Predictions of a model fitted to DFT for possibly hypothetical materials (not simulated directly)

Formula & Symmetry & Theory & Result \\
\hline
Na$_2$S & Cmcm & ML-DFT-r2SCAN & ε$_{inf}$ 3.33 \\
BrF$_2$Gd & R$\bar{3}$m & ML-DFT-HSE06 & ε$_{inf}$ 2.89 \\
C$_{10}$H$_7$Br$_5$O$_2$ & P$\bar{4}$2m & ML-DFT-r2SCAN & r2SCAN high-frequency relative permittivity 2.95 \\
Ba$_{11}$Cr$_3$O$_{25}$V$_3$ & Fdd2 & ML-r2SCAN+U and PBEsol+U & ε$_{inf}$ 5.05 \\
Al$_2$O$_{12}$PbSb$_2$Sr$_3$ & P$\bar{4}$m2 & ML-DFT-r2SCAN & r2SCAN high-frequency relative permittivity 4.14 \\
LuO$_7$Rb$_3$Si$_2$ & P6$_3$/mmc & ML-DFT-r2SCAN & r2SCAN high-frequency relative permittivity 2.75 \\
CdK$_2$O$_6$Pt$_2$ & C2/m & ML-DFT-r2SCAN & ε$_{inf}$ 4.67 \\
Ba$_2$O$_6$SrW & P2/c & ML-DFT-HSE06 & ε$_{inf}$ 3.87 \\